Estimates, from a fitted model

compound | ML-estimated linear expansion coefficient [ppm/K]
Lu2CrO6 7.8
Cs4Nb2Se4O3 26
R-3m Rb2BaMo2O8 24
Sr3Ga2N4 11
CdB2 9
Cs2NiO2 26
C2/c KY(MoO4)2 13
Cd2Nb0.1Re1.9O7 4.9
Fdd2 V0.97P0.03H0.5O2 12
Dy6P 10
Ca5NiO6 13
Ca0.99Sr0.01CO3 21
Yb6Sn2S11 12
Ge0.6Sn0.4 6.3
Zr2Ti2C3 7.1
chlorine monofluoride (ClF) 43
P41 Nd2Si2S7 13
Bi2Sn4S7 14
Ta4Ag 6.9
ZnFeSiO4 7.3
InPO3 15
PRhO4 7.5
P63/mmc Os0.77Pt0.23 5.4
CaTbEr4Si10 12
KGd(WSe4)2 17
Al2Zn3Si6O18 1.4
Fe1.25Co0.75N0.91 12
BPb3F9 24
Ge4Rh 13
Pnma Ga1.977Cd0.028Si0.995OSe4 9
Al2.01SiO4.15F1.85H0.43 7.7
CdIn2GeS6 9